According to ML-DFT (r2SCAN), the a-HfSiO4–crystalline W3MoC4 interface, interfacial oxygen 2 nm⁻² (remark: a learned potential made the glass) has a unrelaxed work of separation of 1.52 J/m².
At the ML-r²SCAN+U level, monoclinic AgCuSbO4 (C2/m) shows a mean electron effective mass of 0.56 electron masses.
At the ML-r²SCAN+U level, orthorhombic TlMnCrF6 (Imma) shows an estimated band gap of 2.07 eV.
According to ML-r²SCAN+rVV10, tetragonal YAuBi2 (I4/mmm) has a formation energy of -0.56 eV per atom.
According to ML-r²SCAN+rVV10, amorphous Al0.51La0.49OxNy (N/(N+O) = 0.47) (remark: a learned potential made the glass) has a formation energy of -2.48 eV/atom.
At the ML-HSE06 with spin-orbit coupling where it matters, over all directions level, tetragonal CdZn4O5 (I-4m2) shows a mean electron effective mass of 0.187 electron masses.
At the ML model of a dielectric-dependent hybrid + SOC level, the potassium tantalate–lead metastannate heterointerface, pseudomorphic on La0.5Y0.5LuO3(001) (remark: this method failed a lab check) shows an electron barrier from the first layer into the second of -0.13 eV.
According to ML-RPBE, the (117) surface of Mg2V3Au23 (P4mm) has an adsorption energy of H by RPBE of 0.08 eV.
According to ML-DFT (r2SCAN), the a-ZrO2–FeZn interface, interfacial oxygen 4.5 nm⁻² (remark: a learned potential made the glass; this method failed a lab check) has an effective work function of 4.42 eV.
According to ML-r²SCAN and HSE06, Cu2SiF6 (I4/m) has a static dielectric constant of 5.77.
At the ML-DD-RSH-CAM with spin-orbit coupling level, monoclinic Ac2MgZrS6 (P21/c) shows an estimated band gap of 2.99 eV.
According to ML-r²SCAN+rVV10, tetragonal Y20Co3Sb2Te5 (I41/amd) has an estimated band gap of 0.00 eV.
According to ML-DFT (r2SCAN), trigonal La3Al2V2RhO14 (P-3m1) has a formation energy of -3.00 eV per atom.
According to ML-DFT (r2SCAN), amorphous Ge81La19 oxynitride with 18% N (remark: a learned potential made the glass) has a formation energy of -2.07 eV/atom.
According to ML-r²SCAN+rVV10, Al(001) on NaCl(110) (rock salt structure) (remark: this method failed a lab check) has a work of separation of 0.32 J/m².
At the ML-r²SCAN+rVV10 with HSE06 band edges level, monolayer phosphorene on NbC(100) (remark: this method failed a lab check) shows an electron barrier of 0.17 eV.
At the ML-r²SCAN+U level, La4Co3SiO12 (P-1) (at 300 K) shows an isotopically pure lattice thermal conductivity of 3.4 W/(m K).
At the ML-r²SCAN+rVV10 level, rhombohedral GeSiS3 (R-3) (temperature: 300) shows a mean lattice thermal conductivity with one isotope of each element at 300 K by the Boltzmann equation in r2SCAN of 4.4 W/(m K).
At the ML-r²SCAN+rVV10 level, Pm-3n V3Ge(110) on P312 SrGeTeO6(0001) (remark: this method failed a lab check) shows a work of separation of 2.78 J/m².
At the ML-DD-RSH-CAM level, N on O's site in InTiO3 (P-31m) (remark: further charges may be stable) shows a transition level above valence band (+1/0) of 1.19 eV.
According to ML-DFT (r2SCAN), the neutral oxygen vacancy in monoclinic SrZr4O6 (P21) (O-rich) has a formation energy of 6.24 eV.
According to ML-DFT (r2SCAN), a-SiO2/a-HfO2 (oxide layer: 75% Zr + 25% Tl) (remark: a learned potential made the glass; this method failed a lab check; the HfO2 is largely crystalline) has a threshold shift of -0.354 V.
At the ML-DFT (r2SCAN) level, monoclinic Ca2Mg2Zr6Ni3S16 (P2) (at 300 K) shows an isotopically pure lattice thermal conductivity of 2.05 W/(m K).
According to ML-r²SCAN+rVV10, Na5As3 (P63/mcm) has a formation energy of -0.50 eV per atom.